ML-r2SCAN+rVV10 with HSE06 band edges gives orthorhombic AlGaN2(100) [wurtzite (11-20)]/rhombohedral Sr3V2O8(01-12) a valence band offset Ev(AlGaN2) − Ev(Sr3V2O8) of 1.8 eV.

ML-r2SCAN+rVV10 with HSE06 band edges gives orthorhombic BaGeO3(001)/tetragonal CuInSe2(110) a valence band offset Ev(BaGeO3) − Ev(CuInSe2) of -2.9 eV.

ML-r2SCAN+rVV10 with HSE06 band edges predicts that Pnma Ca2Sn(101) on Cmcm La3TaO7(100) has a valence band offset Ev(Ca2Sn) − Ev(La3TaO7) of 4.4 eV.

ML-r2SCAN+rVV10 with HSE06 band edges predicts that trigonal Ho2O2Se(0001)/trigonal CaZn2P2(0001) (remark: 4f levels left out) has a valence band offset Ev(Ho2O2Se) − Ev(CaZn2P2) of -1.0 eV.

ML-r2SCAN+rVV10 with HSE06 band edges gives orthorhombic GeS(100)/tetragonal PbBrF(001) a valence band offset Ev(GeS) − Ev(PbBrF) of 2.5 eV.

ML-r2SCAN+rVV10 with HSE06 band edges gives trigonal La2O2Se(0001)/cubic ZrO2(110) a valence band offset Ev(La2O2Se) − Ev(ZrO2) of 1.4 eV.

ML-r2SCAN+rVV10 with HSE06 band edges predicts that cubic NaCl(110)/cubic Rb2Se(110) has a valence band offset Ev(NaCl) − Ev(Rb2Se) of -3.1 eV.

ML-r2SCAN+rVV10 with HSE06 band edges gives I4/mmm Ca4Sb2O(001) on Pa-3 RuSe2(100) a valence band offset Ev(Ca4Sb2O) − Ev(RuSe2) of 0.9 eV.

ML-r2SCAN+rVV10 with HSE06 band edges gives orthorhombic ZnAs(010)/hexagonal MoTe2(0001), coincidence cell 2 a valence band offset Ev(ZnAs) − Ev(MoTe2) of 0.3 eV.

ML-r2SCAN+rVV10 with HSE06 band edges gives orthorhombic BaCu2S2(001)/cubic Si(110), coincidence cell 2 a valence band offset Ev(BaCu2S2) − Ev(Si) of -0.3 eV.

ML-r2SCAN+rVV10 with HSE06 band edges gives P21/c Ca3WO6(001) on P42/mnm SnO2(100) a valence band offset Ev(Ca3WO6) − Ev(SnO2) of 0.0 eV.

ML-r2SCAN+rVV10 with HSE06 band edges predicts that Fm-3m KCl(100) on P-4m2 AlInP2(100) [zincblende (110)] has a valence band offset Ev(KCl) − Ev(AlInP2) of -3.1 eV.

ML-r2SCAN+rVV10 with HSE06 band edges gives cubic BeSe(110)/tetragonal GeO2(110) a valence band offset Ev(BeSe) − Ev(GeO2) of 2.7 eV.

ML-r2SCAN+rVV10 with HSE06 band edges predicts that orthorhombic MoO3(100)/tetragonal PbClF(001) has a valence band offset Ev(MoO3) − Ev(PbClF) of -1.6 eV.

ML-r2SCAN+rVV10 with HSE06 band edges predicts that rhombohedral Ga2O3(10-11)/tetragonal CdAs2(100), coincidence cell 2 has a valence band offset Ev(Ga2O3) − Ev(CdAs2) of -3.4 eV.

ML-r2SCAN+rVV10 with HSE06 band edges predicts that cubic BaSnO3(100)/cubic AgSbF6(110) has a valence band offset Ev(BaSnO3) − Ev(AgSbF6) of 0.4 eV.

ML-r2SCAN+rVV10 with HSE06 band edges predicts that orthorhombic NaAlF4(010)/tetragonal Cu2ZnSnSe4(001) has a valence band offset Ev(NaAlF4) − Ev(Cu2ZnSnSe4) of -5.1 eV.

ML-r2SCAN+rVV10 with HSE06 band edges predicts that orthorhombic BaSi2O5(100)/rhombohedral NaInS2(10-14) has a valence band offset Ev(BaSi2O5) − Ev(NaInS2) of -1.9 eV.

ML-r2SCAN+rVV10 with HSE06 band edges predicts that F-43m AlAs(110) on R-3m RbSmS2(10-14) (remark: 4f levels left out) has a valence band offset Ev(AlAs) − Ev(RbSmS2) of 1.0 eV.

ML-r2SCAN+rVV10 with HSE06 band edges predicts that C2221 BaNb2O6(021) on P-3m1 Ba3MgNb2O9(0001) has a valence band offset Ev(BaNb2O6) − Ev(Ba3MgNb2O9) of -0.8 eV.

ML-r2SCAN+rVV10 with HSE06 band edges predicts that cubic KMgF3(100)/rhombohedral NaInS2(10-14) has a valence band offset Ev(KMgF3) − Ev(NaInS2) of -3.9 eV.

ML-r2SCAN+rVV10 with HSE06 band edges gives cubic GaAs(110)/cubic NbRuSb(100) a valence band offset Ev(GaAs) − Ev(NbRuSb) of 0.1 eV.

ML-r2SCAN+rVV10 with HSE06 band edges predicts that tetragonal Ba3SiO5(001)/cubic MgO(100) has a valence band offset Ev(Ba3SiO5) − Ev(MgO) of 1.8 eV.

ML-r2SCAN+rVV10 with HSE06 band edges gives orthorhombic Si2N2O(110)/orthorhombic Sr2PdO3(001) a valence band offset Ev(Si2N2O) − Ev(Sr2PdO3) of -0.6 eV.